Estimates, from a fitted model

Columns: ML-estimated a lattice parameter [Angstrom]; ML-estimated mean atomic volume [Å³]; ML-estimated Vickers hardness [GPa]; ML-estimated enthalpy of formation ΔH_f [eV/atom]
NdGa3H12 (Fm-3c, cubic) | 10.03 13.7 2.47 -0.07
K3Li3Zr2F12 (Ia-3d, cubic) | 8.52 14.4 3.17 -3.4
HfMo1.5Ni4.5 (I4/mmm) | 5.197 13.0 5.3 -0.27
La1.9Sc0.1C2.949 (I-43d, cubic) | 9.91 16.9 7.7 -0.34
Nd1.38La0.62Zr2O7 (Fd-3m, cubic) | 11.05 14.0 11.3 -3.8
cesium tetrachlorochromate(II) (I4/mmm, tetragonal) | 5.481 32 0.88 -1.9
Lu1.9Yb0.1O3 (Ia-3) | 11.27 14.1 11.9 -3.9
Al0.74Zn0.26 (Fm-3m, cubic) | 4.989 16.4 1.76 -0.04